Surrogate-model predictions

When Fd-3m Pd13Te3(100) on Cmme Pb2OClF(010) is calculated with surrogate r²SCAN+rVV10 (remark: this method failed a lab check: work of separation), the work of separation is 0.77 J/m². We ran surrogate r²SCAN+rVV10 on a film of MgCu2(100) (Fd-3m) on Cr2O3(10-11) (R-3c) (remark: this method failed a lab check: work of separation) and found that its work of separation is 2.84 J/m². When a film of Mo2GaC(10-10) (P6_3/mmc) on InS(010) (Pnnm) is calculated with surrogate r²SCAN+rVV10 (remark: this method failed a lab check: work of separation), the work of separation is 1.15 J/m². When I4/mcm Mo2B(001) on Fd-3m YRh2(100) is calculated with surrogate r²SCAN+rVV10, the work of separation is 4.61 J/m². When Ba(110) on graphite-structured C(0001) is calculated with surrogate r²SCAN+rVV10 (remark: this method failed its lab check), the work of separation is 0.65 J/m². When a film of ScPd3(100) (Pm-3m) on LaMg2(100) (Fd-3m) is calculated with surrogate r²SCAN+rVV10, the work of separation is 3.12 J/m². We ran surrogate r²SCAN+rVV10 on P42/mnm CrO2(100) on R-3m Ti8C5(01-12) and found that its work of separation is 3.91 J/m². When Pm-3m ScAl3(100) on F-43m TiNiSn(110) is calculated with surrogate r²SCAN+rVV10 (remark: this method failed a lab check: work of separation), the work of separation is 2.89 J/m². We ran surrogate r²SCAN+rVV10 on a film of ZrN(100) (Fm-3m) on CdF2(110) (Fm-3m) (remark: this method failed a lab check: work of separation) and found that its work of separation is 2.23 J/m². When a film of Nb3Sn(110) (Pm-3n) on CuAlS2(110) (I-42d) is calculated with surrogate r²SCAN+rVV10 (remark: this method failed a lab check: work of separation), the work of separation is 2.78 J/m². When a film of Ta2B(001) (I4/mcm) on SrTiN2(001) (P4/nmm) is calculated with surrogate r²SCAN+rVV10 (remark: this method failed a lab check: work of separation), the work of separation is 2.2 J/m². When a film of LaS(100) (Fm-3m) on WN(0001) (P-6m2) is calculated with surrogate r²SCAN+rVV10, the work of separation is 3.99 J/m². We ran surrogate r²SCAN+rVV10 on a film of Mo3Ga(110) (Pm-3n) on Pt(110) (Fm-3m) and found that its work of separation is 6.26 J/m². When a film of Ni3Sn4(100) (C2/m) on GaP(100) (F-43m) is calculated with surrogate r²SCAN+rVV10 (remark: this method failed a lab check: work of separation), the work of separation is 2.23 J/m². We ran surrogate r²SCAN+rVV10 on a film of NiB(110) (Cmcm) on SrTiO3(100) (Pm-3m) (remark: this method failed a lab check: work of separation) and found that its work of separation is 1.67 J/m². When a film of Cd(10-10) (P6_3/mmc) on RuSb2(010) (Pnnm) is calculated with surrogate r²SCAN+rVV10 (remark: this method failed a lab check: work of separation), the work of separation is 1.24 J/m².